Q: What does ML-r2SCAN with HSE06 band edges give for the Sc3FeC4/Si (001) metal-semiconductor junction (remark: this method failed a lab check)?
A: The electron barrier is 0.21 eV.

Q: What does ML-r2SCAN with HSE06 band edges give for ScH2 on F-terminated diamond(111) (remark: this method failed a lab check)?
A: The electron barrier is 0.49 eV.

Q: What does ML-r2SCAN with HSE06 band edges give for the α-FeSi2/CdTe (001) metal-semiconductor junction (remark: this method failed a lab check)?
A: The electron barrier is 0.48 eV.

Q: What does ML-r2SCAN with HSE06 band edges give for the ZrOs/6H-SiC (0001) metal-semiconductor junction (remark: this method failed a lab check)?
A: The electron barrier is 1.09 eV.

Task: estimate the ML-r2SCAN with HSE06 band edges result for the Hf3Rh5/4H-SiC (0001) metal-semiconductor junction (remark: this method failed a lab check).
Answer: electron barrier 1.40 eV

Q: What does ML-r2SCAN with HSE06 band edges give for the Pt7Cu/Si (111) metal-semiconductor junction, with Te segregated at the interface (remark: this method failed a lab check)?
A: The electron barrier is 0.46 eV.

Q: What does ML-r2SCAN with HSE06 band edges give for the Au3Cu/InGaAs2 (110) metal-semiconductor junction (remark: this method failed a lab check)?
A: The electron barrier is 0.11 eV.

Task: estimate the ML-r2SCAN with HSE06 band edges result for HfPt3 on 3C-SiC(110) (remark: this method failed a lab check).
Answer: electron barrier 0.63 eV